Rough figures, taken from calculations and perturbed at random.

Approximate r²SCAN predicts the migration energy (Em) for three-dimensional transport for interstitial Ca diffusion in zinc-blende ZnSe (charge state +2) to be 1.2 eV.
Going by approximate r²SCAN, the migration energy barrier Em parallel to the (0 0 1) plane for Zn migration by the interstitial mechanism in WS2 (P63/mmc, bulk 2H, charge 0) should be 1.2 eV.
Note on Sn migration by the vacancy mechanism in SiC (F-43m, 3C, on Si's site, paired with a vacancy of Si, charge +1, unpaired electrons: 1): migration energy (Em) for three-dimensional transport with approximate HSE06 is 8.3 eV.
System: interstitial Ga diffusion in zinc-blende ZnSe (charge state +3); functional: approximate HSE06; migration energy (Em) for three-dimensional transport: 2.01 eV.
For interstitial Ru diffusion in rhombohedral yttrium oxide fluoride (charge state +1, unpaired electrons: 1) (remark: The lowest form's or the saddle's largest moves, in the smaller cell and then in HSE06, add up to over 0.8 Å, so HSE06's value is less sure), the migration energy barrier Em parallel to the (0 0 1) plane expected from approximate HSE06 is 2.9 eV.
For Mo migration by the interstitial mechanism in AlN (P63mc, wurtzite, charge +2, unpaired electrons: 2), the migration energy barrier Em parallel to the (0 0 1) plane expected from approximate r²SCAN is about 2.39 eV.
